{"formula": "U3V4In4Se2O20", "sg": "#19", "xc": "ML-r2SCAN+U", "conduction-band effective mass [mₑ]": 11.8}
{"formula": "Na2GdIO6", "sg": "#225", "case": "(100) face", "xc": "ML-r2SCAN+rVV10", "E_surf [J/m2]": 1.15}
{"formula": "AlSb(110) [F-43m]/LaBr3(10-10) [P6_3/m] interface", "xc": "ML-r2SCAN+rVV10", "remark": "this method failed a lab check", "W_sep [J/m2]": 0.23}
{"formula": "Ca2YSbO6", "sg": "#148", "xc": "ML-r2SCAN meta-GGA", "formation energy per atom [eV/atom]": -2.91}
{"formula": "Ba4Al2Cd3Cu2Au13", "sg": "I-4m2", "xc": "ML-r2SCAN meta-GGA", "bulk modulus [GPa]": 73}
{"formula": "junction between PbTi0.25Ge0.75O3 and SrTi0.75Ge0.25O3, (001) orientation, at the in-plane lattice constant of BaTiO3", "xc": "an ML model of a dielectric-dependent hybrid + SOC", "remark": "this method failed a lab check", "valence band step from SrTi0.75Ge0.25O3 to PbTi0.25Ge0.75O3 [eV]": 0.69}
{"formula": "RuAl(110) on SiC(10−10) (4H structure)", "xc": "ML-r2SCAN+rVV10", "remark": "this method failed a lab check", "W_sep [J/m2]": 3.42}
{"formula": "TaTiAl intermetallic", "sg": "#38", "xc": "ML-r2SCAN meta-GGA", "shear modulus of elasticity [GPa]": 93}
{"formula": "Sr2Au2Ga intermetallic", "sg": "#15", "xc": "ML-r2SCAN meta-GGA", "ħω_p [eV]": 3.08}
{"formula": "La3AuSiSe7", "sg": "#173", "case": "migration of the gold interstitial, ion charge: 1, path: the easiest", "xc": "ML-r2SCAN+rVV10 on a learned potential's paths", "migration barrier [eV]": 0.24}
{"formula": "CdBaO2", "sg": "Pmc21", "case": "(010) surface", "xc": "ML-r2SCAN meta-GGA", "ionization energy [eV]": 4.45}
{"formula": "bismuth indium telluride BiIn3Te6", "sg": "#163", "xc": "ML-r2SCAN+rVV10", "remark": "without LO-TO splitting", "ω_max(Γ) [cm-1]": 186}
{"formula": "indium hafnium nitride InHf3N4", "sg": "#221", "xc": "ML-r2SCAN meta-GGA", "shear modulus of elasticity [GPa]": 118}
{"formula": "ZrW2(100) [Fd-3m] deposited on CsS(011) [Immm]", "xc": "ML-r2SCAN+rVV10 with HSE06 band edges", "remark": "this method failed a lab check", "n-type barrier height [eV]": 1.45}
{"formula": "aluminum tin oxide Al4SnO8", "sg": "#12", "case": "(20-1) face, from the bulk band edges", "xc": "ML-HSE06 hybrid DFT", "ionization energy [eV]": 10.16}
{"formula": "ZrPtGe(001) [Pnma] deposited on As2SO6(001) [P2_12_12]", "xc": "ML-r2SCAN+rVV10 with HSE06 band edges", "remark": "this method failed a lab check", "n-type barrier height [eV]": 2.46}
{"formula": "YCu5/CdZnTe2(110)", "xc": "ML-r2SCAN with HSE06 band edges", "remark": "this method failed a lab check", "n-type barrier height [eV]": 0.33}
{"formula": "junction between In0.875Ga0.125As and In0.625Al0.375P, (001) orientation, at the in-plane lattice constant of InP", "xc": "ML-HSE06 + SOC", "remark": "this method failed a lab check", "conduction band step from In0.875Ga0.125As to In0.625Al0.375P [eV]": 0.95}
{"formula": "SnAsO3F", "sg": "#14", "case": "Sn_{i} defect", "xc": "ML-r2SCAN+rVV10 with HSE06 band edges", "remark": "further charges may be stable", "ε(-/0) − E_v [eV]": 2.73}
{"formula": "TlGa5Te8", "sg": "I-4m2", "xc": "ML-r2SCAN+rVV10", "bulk modulus [GPa]": 29.5}
{"formula": "amorphous La0.55Bi0.45O1.5", "xc": "ML-r2SCAN with HSE06's shift", "remark": "a learned potential made the glass; this method failed a lab check", "estimated Tauc gap energy E_T [eV]": 3.31}
{"formula": "copper nickel bismuth sulfide Cu8Ni6BiS19", "sg": "#26", "xc": "ML-r2SCAN meta-GGA", "bulk modulus [GPa]": 91}
{"formula": "FeSeO4", "sg": "#136", "case": "(110) face, from the bulk band edges", "xc": "ML-r2SCAN+U", "ionization energy [eV]": 6.79}
{"formula": "amorphous B69Pd31 oxide", "xc": "ML-r2SCAN meta-GGA", "remark": "a learned potential made the glass", "zero-frequency dielectric constant": 6.97}